Estimated by a model fitted to DFT

CuAu-type In<sub>0.5</sub>Ga<sub>0.5</sub>As, carbon–yttrium complex (C<sub>In</sub>–Y<sub>In</sub>), modeled as an ordered alloy by estimated hybrid DFT (HSE06) → binding energy (positive if they attract) (between neutral defects) 0.24 eV
wurtzite GaN, arsenic–oxygen complex (As<sub>N</sub>–O<sub>i</sub>) by ML-predicted hybrid DFT (HSE06) → binding energy (positive if they attract) (between neutral defects) 0.08 eV
tetragonal SrTiO3 [I4/mcm], Ga on O's site next to interstitial Cu by ML-estimated hybrid DFT (HSE06) → binding energy (positive if they attract) (Fermi level at mid-gap) 0.19 eV
diamond-cubic Ge [Fd-3m], interstitial Li next to interstitial vanadium (V, which isn't a vacancy) by ML-predicted hybrid DFT (HSE06) → binding energy (positive if they attract) (Fermi level at the conduction band's bottom) 0.51 eV
tungstenite (WS<sub>2</sub>) [P6<sub>3</sub>/mmc, no. 194], niobium–manganese complex (Nb<sub>W</sub>–Mn<sub>i</sub>) by surrogate hybrid DFT (HSE06) → binding energy (positive if they attract) (Fermi level at mid-gap) 1.11 eV
monoclinic HfO2 [P21/c], Al on Hf's site next to interstitial O by ML-estimated hybrid DFT (HSE06) → binding energy (positive if they attract) (Fermi level at the host's own trapped hole's level) 0.87 eV
4H-SiC, aluminum–cobalt complex (Al<sub>Si</sub>–Co<sub>i</sub>) by ML-predicted hybrid DFT (HSE06) → binding energy (positive if they attract) (Fermi level at the conduction band's bottom) 0.22 eV
theta-Al<sub>2</sub>O<sub>3</sub>, titanium–carbon complex (Ti<sub>Al</sub>–C<sub>i</sub>) by ML-predicted hybrid DFT (HSE06) → binding energy (positive if they attract) (Ti_Al(0) + C_i(0) → Ti_Al–C_i(0)) 0.86 eV